Machine-learning estimates, not calculations

Pmmn TaNi3(010) on F-43m TmNiSb(100) was studied in surrogate r2SCAN+rVV10 (remark: this method failed a lab check: work of separation), where its ideal work of separation (W_sep) equals 3.75 J m-2. Within surrogate r2SCAN+rVV10, the Sr-terminated cubic perovskite-structured SrVO3(001)/Al3Sc(111) interface (remark: this method has passed no lab check, and failed one on pairs that react) is found to have a separation work of 0.91 J m-2. Within surrogate r2SCAN+rVV10, cubic ZrN(100) with a tetragonal Sr2Nb5O9(001) overlayer is found to have an ideal work of separation (W_sep) of 1.34 J m-2. Within surrogate r2SCAN+rVV10, trigonal ZrSe2(0001) with a hexagonal WSe2(0001) overlayer is found to have an ideal work of separation (W_sep) of 0.31 J m-2. Within surrogate r2SCAN+rVV10, P63/mmc Ru(0001) on Fm-3m InTe(111) is found to have an ideal work of separation (W_sep) of 2.11 J m-2. Pnma SrSnO3(010) on P-43m Cu3TaSe4(100) was studied in surrogate r2SCAN+rVV10, where its ideal work of separation (W_sep) equals 0.95 J m-2. orthorhombic Cu2GeTe3(010) with a face-centered cubic Au(100) overlayer was studied in surrogate r2SCAN+rVV10, where its ideal work of separation (W_sep) equals 1.15 J m-2. Fm-3m Au(100) on R-3m KPrS2(10-14) was studied in surrogate r2SCAN+rVV10 (remark: this method failed a lab check: work of separation), where its ideal work of separation (W_sep) equals 0.9 J m-2. Within surrogate r2SCAN+rVV10, Pm-3n V3Ge(100) on Fm-3m Au(100) is found to have an ideal work of separation (W_sep) of 3.33 J m-2. Within surrogate r2SCAN+rVV10, B3 AlSb(100) with a sulvanite-type Cu3TaTe4(100) overlayer is found to have an ideal work of separation (W_sep) of 0.9 J m-2. cubic CsPbCl3(110) with an antiferroelectric PbZrO3(100) overlayer was studied in surrogate r2SCAN+rVV10, where its ideal work of separation (W_sep) equals 0.39 J m-2. bcc Cr(110) with a 413 MAX phase AlTi4N3(0001) overlayer was studied in surrogate r2SCAN+rVV10, where its ideal work of separation (W_sep) equals 4.52 J m-2. Within surrogate r2SCAN+rVV10, P-3m1 ZrTe2(0001) on F-43m NdPdBi(100) (remark: this method failed a lab check: work of separation) is found to have an ideal work of separation (W_sep) of 0.79 J m-2. orthorhombic Sr2Si(100) with a hexagonal GaN(10-10) overlayer was studied in surrogate r2SCAN+rVV10, where its ideal work of separation (W_sep) equals 1.6 J m-2. Within surrogate r2SCAN+rVV10, Co(0001) on ScB2(10−11) (aluminium diboride structure) (remark: this method has passed no lab check, and failed one on pairs that react) is found to have a separation work of 3.95 J m-2. trigonal BaMg2P2(10-11) with a monoclinic CuAl(11-2) overlayer was studied in surrogate r2SCAN+rVV10 (remark: this method failed a lab check: work of separation), where its ideal work of separation (W_sep) equals 1.22 J m-2. Within surrogate r2SCAN+rVV10, t-HfO2(101) with a 4H-CdBr2(0001) overlayer is found to have an ideal work of separation (W_sep) of 0.25 J m-2. Within surrogate r2SCAN+rVV10, P-6m2 MoP(10-11) on R-3m RbNdSe2(0001) (remark: this method failed a lab check: work of separation) is found to have an ideal work of separation (W_sep) of 0.43 J m-2. rutile-type IrO2(110) with a cubic TiC(100) overlayer was studied in surrogate r2SCAN+rVV10, where its ideal work of separation (W_sep) equals 3.21 J m-2. fcc Cu(100) with a cubic SrMg(111) overlayer was studied in surrogate r2SCAN+rVV10, where its ideal work of separation (W_sep) equals 2.05 J m-2. Within surrogate r2SCAN+rVV10, chalcopyrite-type ZnSnSb2(101) with a Fe2P-type Pd2Si(10-10) overlayer (remark: this method failed a lab check: work of separation) is found to have an ideal work of separation (W_sep) of 1.66 J m-2. Within surrogate r2SCAN+rVV10, bct In(101) with a rhombohedral NiS(10-11) overlayer is found to have an ideal work of separation (W_sep) of 1.36 J m-2. Fm-3m ScB12(110) on Fm-3m Cu(100) was studied in surrogate r2SCAN+rVV10, where its ideal work of separation (W_sep) equals 3.81 J m-2. Within surrogate r2SCAN+rVV10, cubic Mg2Ge(110) with a cubic TiRu(110) overlayer (remark: this method failed a lab check: work of separation) is found to have an ideal work of separation (W_sep) of 3.3 J m-2. Within surrogate r2SCAN+rVV10, HfO2(010) (Pbca) with a tetragonal Pt2Si(101) overlayer (remark: this method failed a lab check: work of separation) is found to have an ideal work of separation (W_sep) of 1.26 J m-2. Within surrogate r2SCAN+rVV10, the matlockite-structured BiOCl(001)/Ce(111) interface (remark: this method failed a lab check: a work of adhesion's change between two substrates) is found to have a separation work of 1.02 J m-2. Within surrogate r2SCAN+rVV10, hexagonal HfB2(11-20) with a cubic ScAs(100) overlayer is found to have an ideal work of separation (W_sep) of 2.26 J m-2. Within surrogate r2SCAN+rVV10, I-42d SiO2(100) on Fm-3m NiO(100) is found to have an ideal work of separation (W_sep) of 1.44 J m-2. Within surrogate r2SCAN+rVV10, orthorhombic ZnCl2(010) with a cubic FeSi(100) overlayer is found to have an ideal work of separation (W_sep) of 1.29 J m-2. Within surrogate r2SCAN+rVV10, rhombohedral CuFeO2(01-12) with a tetragonal Sr3Ti2O7(001) overlayer is found to have an ideal work of separation (W_sep) of 0.87 J m-2. skutterudite IrSb3(110) with a hexagonal Ta2GaC(0001) overlayer was studied in surrogate r2SCAN+rVV10 (remark: this method failed a lab check: work of separation), where its ideal work of separation (W_sep) equals 3.14 J m-2. Within surrogate r2SCAN+rVV10, cubic CdSe(100) with a tetragonal CuAu(101) overlayer (remark: this method failed a lab check: work of separation) is found to have an ideal work of separation (W_sep) of 0.96 J m-2.